Estimates for ideal, clean interfaces

compound  method  remark  work of separation per unit area [J/m²]
orthorhombic ThS2(001) covered by orthorhombic IrGe(101)  estimated r2SCAN+rVV10  this method failed a lab check: work of separation  1.52
orthorhombic MoO3(100) covered by hexagonal Sc2O2S(0001)  estimated r2SCAN+rVV10  -  0.37
tetragonal Nb5Te4(110) covered by marcasite-type CuSe2(010)  estimated r2SCAN+rVV10  -  0.67
monoclinic ZnAs2(100) covered by rhombohedral Ni3S2(10-11)  estimated r2SCAN+rVV10  this method failed a lab check: work of separation  0.98
cubic BeS(100) covered by AlB2-type ThNi2(0001)  estimated r2SCAN+rVV10  this method failed a lab check: work of separation  1.98
rhombohedral Ba2BiSbO6(0001) covered by hexagonal WB2(0001)  estimated r2SCAN+rVV10  this method failed a lab check: work of separation  1.84
Fm-3m Pd(110) on Fm-3m Cu(100)  estimated r2SCAN+rVV10  -  3.41
R-3m PtCoO2(01-12) on Fm-3m PtIn2(110)  estimated r2SCAN+rVV10  -  1.89